Estimates, from a fitted model

For each compound: ML-estimated elastic stiffness constant C12 [GPa]; ML-estimated α_L [×10⁻⁶ K⁻¹]
Cs2TiI2Cl4 is 9, 37
Ce0.78Y0.22 is 16, 7.2
BaC3S7 is 12, 22
SmCo2B2C is 130, 7.7
BaSr2Pt3O9 is 90, 10
Na2RuBr5 is 12, 32
LaV2Pd13Sn12 is 90, 14
GaCoPd2 is 150, 15